Rough figures, taken from calculations and perturbed at random.

Method: approximate DFT (r2SCAN); property: 3D migration barrier; structure: Cr diffusing interstitially in zinc-blende SeZn (q = +2, unpaired electrons: 4); value: about 0.76 eV.
Note on N migration by the vacancy mechanism in La2O3 (P-3m1, hexagonal, on O's site, paired with a vacancy of O, charge -1) (remark: At the highest saddle the closed shell isn't the lowest electronic state): migration barrier in the (0 0 1) plane with approximate hybrid DFT (HSE06) is 2.2 eV.
Question: For N diffusing interstitially in tetragonal O2Zr (q = -3) (remark: With this defect the whole of the smaller supercell can distort from the tetragonal structure, and fall in r2SCAN by 1.6 eV; The lowest form's or the saddle's largest moves, in the smaller cell and then in HSE06, add up to over 0.8 Å, so HSE06's value is less sure), what is the 3D migration barrier in approximate DFT (r2SCAN)? Answer: about 1.39 eV.
If approximate DFT (r2SCAN) is used for H diffusing interstitially in fcc Au, the resulting 3D migration barrier is about 0.31 eV.
Note that the approximate DFT (r2SCAN) Em along [1 2 -1] for Mn diffusing interstitially in rhombohedral AlLaO3 (q = 0, unpaired electrons: 1) is about 2.29 eV.
Within approximate hybrid DFT (HSE06), the 3D migration barrier for S diffusing interstitially in corundum Al2O3 (q = +2) comes to 2.23 eV.
The value we adopt for the approximate hybrid DFT (HSE06) 3D migration barrier of vanadium diffusing interstitially in zinc-blende InP (q = +3, unpaired electrons: 2) (remark: The program warned of excitonic_instability at the lowest form or on the highest hop, so an electronic state may not be the lowest) is about 0.8 eV.
Approximate DFT (r2SCAN) predicts the migration barrier in the (0 0 1) plane for B diffusing interstitially in wurtzite OZn (q = +3) to be 1.07 eV.
At the approximate hybrid DFT (HSE06) level, the 3D migration barrier for vacancy-assisted diffusion of substitutional Zn on Cd sites in zinc-blende CdTe (q = -2) is about 1.74 eV.
We consider Hf diffusing interstitially in bixbyite O3Sc2 (q = +4) (remark: In r2SCAN another form that isn't compact lies up to 0.1 eV below the one that the barrier counts from), for which the approximate hybrid DFT (HSE06) 3D migration barrier is 2.40 eV.
In approximate hybrid DFT (HSE06), the 3D migration barrier associated with Li migration by the interstitial mechanism in BN (F-43m, zinc-blende, charge +1) is 2.01 eV.
Turning to C diffusing interstitially in rhombohedral LiO3Ta (q = -2) (remark: The lowest form's or the saddle's largest moves, in the smaller cell and then in HSE06, add up to over 0.8 Å, so HSE06's value is less sure), the approximate DFT (r2SCAN) 3D migration barrier amounts to about 0.92 eV.
We consider vacancy-assisted diffusion of substitutional Nb on Cu sites in fcc Cu, for which the approximate DFT (r2SCAN) 3D migration barrier is about 0.58 eV.
Property: migration barrier in the (0 0 1) plane; system: Sn migration by the vacancy mechanism in AlN (P63mc, wurtzite, on Al's site, paired with a vacancy of Al, charge -2); approximate hybrid DFT (HSE06) value: about 2.9 eV.
What does approximate DFT (r2SCAN) give for the energy barrier for migration in at least the [1 0 0] direction of vacancy-assisted diffusion of substitutional Cl on S sites in bulk 2H-S2W (q = +1) (remark: At the highest saddle the closed shell isn't the lowest electronic state)? about 2.6 eV.
